Surrogate-model predictions

| Crystal | Functional | Remark | Ideal work of separation [J m-2] |
|---|---|---|---|
| FeNi3(111) on NbIr(101) | ML-r2SCAN+rVV10 | - | 4.6 |
| Cmcm CrB(111) on P63mc ZnO(10-10) | ML-r2SCAN+rVV10 | this method failed a lab check: work of separation | 1.7 |
| Pm-3m ScAl3(100) on Pm-3m RuAl(100) | ML-r2SCAN+rVV10 | - | 6.8 |
| MgAg(111) on ScSi(010) | ML-r2SCAN+rVV10 | - | 2 |
| Fd-3m Si(111) on Fm-3m Li2S(111) | ML-r2SCAN+rVV10 | - | 0.5 |
| LiCl(100) on Ho2O3(110) | ML-r2SCAN+rVV10 | - | 0.7 |
| NiSb(10-11) on YSi(010) | ML-r2SCAN+rVV10 | - | 3.1 |
| Pm-3m LaZn(100) on Cmcm CaTi2O4(010) | ML-r2SCAN+rVV10 | - | 2 |
| bcc W(110) on Ge(100) | ML-r2SCAN+rVV10 | this method failed a lab check: work of separation | 2.8 |
| LaZn5(10-10) on NbC(100) | ML-r2SCAN+rVV10 | - | 1.8 |
| Ta5B6(010) on SrHg(110) | ML-r2SCAN+rVV10 | - | 2.6 |
| MoP(10-10) on PdSb2(111) | ML-r2SCAN+rVV10 | - | 2.1 |
| TaSi2(10-11) on Co2MnSi(111) | ML-r2SCAN+rVV10 | - | 4.7 |
| Li2ZrF6(10-10) on PtS(110) | ML-r2SCAN+rVV10 | - | 0.3 |
| P4/mbm V3B2(110) on P63/mmc PdTe(10-10) | ML-r2SCAN+rVV10 | - | 3.4 |
| Re(0001) on IrO2(100) | ML-r2SCAN+rVV10 | this method has passed no lab check, and failed one on pairs that react | 3.8 |